Surrogate-model predictions

film of fcc Rh (100) on monoclinic Ga2O3 (100) | ML-predicted r2SCAN+rVV10 (remark: this method failed a lab check: work of separation) | work of separation: 1.19 J/m²